Machine-learning estimates, not calculations

formula	theory	remark	work of separation [J m-2]
Pb(100) deposited on zinc-blende BN(100)	estimated r²SCAN+rVV10	this method failed a lab check: work of separation	0.92
HoHg(110) deposited on NdAlO₃(112̄0)	estimated r²SCAN+rVV10	this method failed a lab check: work of separation	1.95
Fe(110) deposited on InPO₄(001)	estimated r²SCAN+rVV10	this method failed a lab check: work of separation	1.56
ScPt₃(110) deposited on K₂SO₄(100)	estimated r²SCAN+rVV10	this method failed a lab check: work of separation	0.73
MgH₂(100) deposited on HgCdTe₂(001) [zincblende (100)]	estimated r²SCAN+rVV10	-	0.36
YB₁₂(111) deposited on NbAu₂(101̄0)	estimated r²SCAN+rVV10	-	6
TiC(100) deposited on TeO₂(101)	estimated r²SCAN+rVV10	this method failed a lab check: work of separation	0.96
TiS₂(0001) deposited on Ba₂CaWO₆(101)	estimated r²SCAN+rVV10	-	0.61
Hf₃Te₂(001) deposited on TiIr₃(110)	estimated r²SCAN+rVV10	-	2.16
Pm-3m LuPd(110) on Fm-3m TiN(100)	estimated r²SCAN+rVV10	-	1.81
P4/mmm NbIr(110) on I4/mmm In(110)	estimated r²SCAN+rVV10	-	2.99
SrGa₄O₇(100) deposited on SrMg₂N₂(101̄1)	estimated r²SCAN+rVV10	-	1.98
rhombohedral CuAlO₂(011̄2) deposited on AlInAs₂(112) [zincblende (110)]	estimated r²SCAN+rVV10	-	0.92
AgInSe₂(110) deposited on LaCuOSe(100)	estimated r²SCAN+rVV10	-	0.63
TiRu(111) deposited on Lu(0001)	estimated r²SCAN+rVV10	-	4.31
ZrGe(001) deposited on WC(101̄1)	estimated r²SCAN+rVV10	-	3.48